Estimated by a model fitted to DFT

Formula	Method	Remark	Work of separation (WoS) [J/m^2]
R-3 Pd20Te7(01-12) on C2/m HgCdO2(11-1)	ML-predicted r²SCAN+rVV10	this method failed a lab check: work of separation	0.98
P4/mmm TiAl(110) on P4mm PbTiO3(100)	ML-predicted r²SCAN+rVV10	this method failed a lab check: work of separation	2.38
orthorhombic NiSi(001)/trigonal Ta2C(01-11) stack	ML-predicted r²SCAN+rVV10	-	3.75
tetragonal Nb3Si2(111)/cubic ThN(100) stack	ML-predicted r²SCAN+rVV10	-	2.22
A15 Nb3Au(100)/orthorhombic NbB(010) stack	ML-predicted r²SCAN+rVV10	-	4.76
SnSe(100) (Pnma)/rhombohedral GeSb2Te4(0001) stack	ML-predicted r²SCAN+rVV10	-	0.33
P42/mnm MoO2(101) on P21/m MoTe2(001)	ML-predicted r²SCAN+rVV10	-	0.65
P6/mmm YCu5(0001) on Fm-3m AcH2(111)	ML-predicted r²SCAN+rVV10	-	1.89